Machine-learning estimates, not calculations

{"formula": "P63/mmc Ru(10-10) on Fm-3m ThSe(100)", "xc": "ML-r²SCAN+rVV10", "interface separation energy [J/m2]": 3.62}
{"formula": "CuPd(110)/Ta-terminated ε-TaN-type TaN(0001)", "xc": "ML-r²SCAN+rVV10", "remark": "this method has passed no lab check, and failed one on pairs that react", "work of interfacial separation per unit area [J/m2]": 5.16}
{"formula": "cubic Pd(110) grown on tetragonal RuO2(100)", "xc": "ML-r²SCAN+rVV10", "interface separation energy [J/m2]": 1.99}
{"formula": "Ba(110)/LaInO3(010)", "xc": "ML-r²SCAN+rVV10", "remark": "this method failed a lab check: a work of adhesion's change between two substrates", "work of interfacial separation per unit area [J/m2]": 3.02}